Learned estimates of DFT results for possibly hypothetical materials.

We ran ML-r2SCAN on Mg3V10Zn5Ag18 (space group Pm) and found that its resistivity times mean free path is 25.1 ×10⁻¹⁶ Ω m². When Ga₄RuIr₅ (space group P4/mmm) is calculated with ML-r2SCAN, the resistivity times mean free path is 12.1 ×10⁻¹⁶ Ω m². When PbTi₄Ta₃₅C₂₀ (space group P6₃/mmc) is calculated with ML-r2SCAN, the resistivity times mean free path is 30.6 ×10⁻¹⁶ Ω m². We ran ML-r2SCAN on Y2Fe2In (space group Cmmm) and found that its resistivity times mean free path is 18.7 ×10⁻¹⁶ Ω m². We ran ML-r2SCAN on Ca₂Y₂Co₃As₄Ir (space group Cmc2₁) and found that its resistivity times mean free path is 41.1 ×10⁻¹⁶ Ω m². We ran ML-r2SCAN on ZnAg₃Ca₂ (space group Cm) and found that its resistivity times mean free path is 14.8 ×10⁻¹⁶ Ω m². When Au₅Hf (space group C2/m) is calculated with ML-r2SCAN, the resistivity times mean free path is 13.5 ×10⁻¹⁶ Ω m². We ran ML-r2SCAN on Sc₂VC₂ (space group Cmcm) and found that its resistivity times mean free path is 21.6 ×10⁻¹⁶ Ω m². When Bi₄Ir₃MnCr₂ (space group P-4m2) is calculated with ML-r2SCAN, the resistivity times mean free path is 24.7 ×10⁻¹⁶ Ω m². When In₄Zn₂Sc₅ (space group Pbam) is calculated with ML-r2SCAN, the resistivity times mean free path is 26.7 ×10⁻¹⁶ Ω m². When Ba3Mg2Au4Al2 (space group P-3m1) is calculated with ML-r2SCAN, the resistivity times mean free path is 20.4 ×10⁻¹⁶ Ω m². When SnPdBa₂ (space group P6₃/mmc) is calculated with ML-r2SCAN, the resistivity times mean free path is 49.8 ×10⁻¹⁶ Ω m². When La₃HO (space group P-1) is calculated with ML-r²SCAN+rVV10, the resistivity times mean free path is 28.1 ×10⁻¹⁶ Ω m². When Ag₄Ga₃YLa₂Ca₂ (space group P4mm) is calculated with ML-r2SCAN, the resistivity times mean free path is 19.8 ×10⁻¹⁶ Ω m². When Os₃W (space group P-6m2) is calculated with ML-r2SCAN, the resistivity times mean free path is 6.32 ×10⁻¹⁶ Ω m². When Pt₃AuSe₄ (space group P-4m2) is calculated with ML-r2SCAN, the resistivity times mean free path is 33.7 ×10⁻¹⁶ Ω m². When Cu₆Fe₁₀Hf₆Yb₂P₁₅ (space group P4/mmm) is calculated with ML-r2SCAN, the resistivity times mean free path is 37.5 ×10⁻¹⁶ Ω m². When Au₂Co₄Fe (space group Cmmm) is calculated with ML-r2SCAN, the resistivity times mean free path is 9.6 ×10⁻¹⁶ Ω m². We ran ML-r2SCAN on RhZrHf₂ (space group P4/mmm) and found that its resistivity times mean free path is 11.7 ×10⁻¹⁶ Ω m². When Mg₄Ag₅Cu₂ (space group Amm2) is calculated with ML-r2SCAN, the resistivity times mean free path is 11.0 ×10⁻¹⁶ Ω m². When CrNiPt2 (space group P4/mmm) is calculated with ML-r2SCAN, the resistivity times mean free path is 7.8 ×10⁻¹⁶ Ω m². We ran ML-r2SCAN on Ti₆GeAsN₄ (space group P4/mmm) and found that its resistivity times mean free path is 12.0 ×10⁻¹⁶ Ω m². When Pd₂Cu₉Al₄Y₂Ba (space group Cm) is calculated with ML-r2SCAN, the resistivity times mean free path is 15.6 ×10⁻¹⁶ Ω m². When Sr2Zr5Zn5 (space group Cmmm) is calculated with ML-r2SCAN, the resistivity times mean free path is 32.9 ×10⁻¹⁶ Ω m².